Estimates for ideal, clean interfaces

{"compound": "Fm-3m LaTe(100) grown on R-3m YOF(0001)", "method": "ML-predicted r2SCAN+rVV10", "remark": "this method failed a lab check: work of separation", "interfacial work of separation [J/m2]": 0.5}
{"compound": "Pm-3m LiTl(110) grown on Pmmn Cu3Al(100)", "method": "ML-predicted r2SCAN+rVV10", "interfacial work of separation [J/m2]": 1.8}
{"compound": "Pm-3m MgPd(111) grown on P-3c1 Mg4Nb2O9(0001)", "method": "ML-predicted r2SCAN+rVV10", "remark": "this method failed a lab check: work of separation", "interfacial work of separation [J/m2]": 1.4}
{"compound": "P4/mmm PdHg(110) grown on Pbcn W2C(111)", "method": "ML-predicted r2SCAN+rVV10", "interfacial work of separation [J/m2]": 2.8}
{"compound": "R-3 CaPtF6(01-12) grown on P-3m1 MgAl2C2(0001)", "method": "ML-predicted r2SCAN+rVV10", "interfacial work of separation [J/m2]": 2}
{"compound": "P6_3/mmc Hf(0001) grown on P6_3mc BeO(10-10)", "method": "ML-predicted r2SCAN+rVV10", "remark": "this method failed a lab check: work of separation", "interfacial work of separation [J/m2]": 1.5}
{"compound": "R-3m KYS2(10-14) grown on P6_3mc BeO(10-10)", "method": "ML-predicted r2SCAN+rVV10", "interfacial work of separation [J/m2]": 1.1}
{"compound": "Pm-3m SrHg(110) on P-6m2 LiPd(10-10)", "method": "ML-predicted r2SCAN+rVV10", "interfacial work of separation [J/m2]": 2.4}
{"compound": "P-3m1 SiTe2(0001) grown on Pm-3m NbIr3(100)", "method": "ML-predicted r2SCAN+rVV10", "interfacial work of separation [J/m2]": 2.9}
{"compound": "I4/mcm Hf2Si(001) grown on I4/mmm K2UO4(001)", "method": "ML-predicted r2SCAN+rVV10", "remark": "this method failed a lab check: work of separation", "interfacial work of separation [J/m2]": 1.4}
{"compound": "C2/m Ni3Sn4(100) grown on Cmcm YGe3(001)", "method": "ML-predicted r2SCAN+rVV10", "interfacial work of separation [J/m2]": 2.4}
{"compound": "P4_2/mnm MoO2(101) grown on Pm-3m Cu3Au(110)", "method": "ML-predicted r2SCAN+rVV10", "interfacial work of separation [J/m2]": 1.9}